Within ML-HSE06+D3, orthorhombic Ca6Al2InAg3Te12 [Pmn21] is found to have a predicted min. direct gap of 1.84 eV.
Within ML-DFT (r2SCAN), NbIrPtGa [P6/mmm] is found to have an imaginary part of the interband dielectric function at 2 eV of 20.9.
Within ML-r²SCAN+rVV10, tetragonal UGe2Bi [I-42d] is found to have a daylight transmission at 10 nm thickness of 21.5 %.
Within ML-DFT (r2SCAN), the (110) facet of tetragonal MgGeP2 [I-42d] (from the bulk band edges) is found to have an E_vac − E_CBM of 3.79 eV.